Rh(001) on BeAl2O4(100) (olivine structure) | ML-r2SCAN+rVV10 with HSE06 band edges | electron barrier 5.41 eV
Tl(0001)/ZrSiO$_4$(101) (zircon structure) | ML-r2SCAN+rVV10 with HSE06 band edges | electron barrier 2.65 eV
Cd(0001)/Si$_2$N$_2$O(010) (sinoite structure) | ML-r2SCAN+rVV10 with HSE06 band edges | electron barrier 4.14 eV
Ir(001)/NaCl(001) (rock salt structure) | ML-r2SCAN+rVV10 with HSE06 band edges | electron barrier 3.17 eV